Learned estimates of DFT results for real and hypothetical materials (not calculations).

compound, symmetry, system, method, remark, transition level above valence band (+1/0) [eV]
HfO2, Pca21, interstitial Li, ML-r2SCAN with HSE06 band edges, further charges may be stable, 5.3